Estimated by a model fitted to DFT

At the estimated hybrid DFT (HSE06) level, the In_Sn–Sc_Sn pair in α-SnO (remark: shallow levels aren't counted) shows a charge-state transition level (2-/0) referenced to the VBM of 0.51 eV.